# Neural-network predictions for materials that may not exist (not calculations)

We ran ML-r²SCAN with HSE06's shift on amorphous Ge55Ti45 oxide (remark: a learned potential made the glass; this method failed a lab check) and found that its predicted Tauc gap is 4.5 eV.
When monoclinic Cs1 Ta2 Te4 (C2/m) is calculated with ML-r²SCAN+rVV10, the predicted E_gap is 0.0 eV.
When amorphous Si63Sc27Ta10 oxynitride with 27% N is calculated with an ML model of a learned potential, the volumetric mass density is 3.5 g/cc.
When RuGa/Si(110), with Ge segregation is calculated with ML-r²SCAN with HSE06 band edges (remark: this method failed a lab check), the electron barrier height is 0.6 eV.